Machine-learning estimates for materials that may not exist (not first-principles results)

According to ML-r2SCAN meta-GGA, Si0.72Al0.25Mg0.03O1.845 glass (remark: a learned potential made the glass) has an ε(0) of 4.61. According to ML-r2SCAN meta-GGA, amorphous Al94Ti6 at 2.383 g/cm³ (remark: a learned potential made the glass) has an ε(0) of 16.7. At the ML-r2SCAN meta-GGA level, amorphous Ni66Ca20B14 oxynitride with 65% N (remark: a learned potential made the glass) shows an ε(0) of 14.2. According to ML-r2SCAN meta-GGA, Si0.58Mg0.34Ca0.08OxNy glass (N/(N+O) = 0.26) (remark: a learned potential made the glass) has an ε(0) of 8.2. According to ML-r2SCAN meta-GGA, Al0.53Si0.47OxNy glass (N/(N+O) = 0.25) (remark: a learned potential made the glass) has an ε(0) of 7.38. At the ML-r2SCAN meta-GGA level, amorphous Hf45La32Ta23 oxide (remark: a learned potential made the glass) shows an ε(0) of 21.0. According to ML-r2SCAN meta-GGA, Sn0.55Ga0.34In0.11O1.775 glass (remark: a learned potential made the glass) has an ε(0) of 13.9. At the ML-r2SCAN meta-GGA level, Ba0.38B0.32Si0.3O1.46 glass (remark: a learned potential made the glass) shows an ε(0) of 8.9. At the ML-r2SCAN meta-GGA level, amorphous Ge90O10 at 2.376 g/cm³ (remark: a learned potential made the glass) shows an ε(0) of 22.2. At the ML-r2SCAN meta-GGA level, Zn0.55W0.31In0.14O1.69 glass (remark: a learned potential made the glass) shows an ε(0) of 13.2. At the ML-r2SCAN meta-GGA level, Ge0.52W0.48O2.48 glass (remark: a learned potential made the glass) shows an ε(0) of 7.6. According to ML-r2SCAN meta-GGA, Si0.7Mg0.2Ca0.1OxNy glass (N/(N+O) = 0.49) (remark: a learned potential made the glass) has an ε(0) of 8.6. According to ML-r2SCAN meta-GGA, Si0.48Al0.38Hf0.14O1.81 glass (remark: a learned potential made the glass) has an ε(0) of 6.67. According to ML-r2SCAN meta-GGA, Al0.58Si0.42OxNy glass (N/(N+O) = 0.2) (remark: a learned potential made the glass) has an ε(0) of 7.40. At the ML-r2SCAN meta-GGA level, Zn0.49La0.44Ta0.07O1.325 glass (remark: a learned potential made the glass) shows an ε(0) of 20.7. According to ML-r2SCAN meta-GGA, amorphous Zr50Zn25S16Ga9 oxide (remark: a learned potential made the glass) has an ε(0) of 16.4.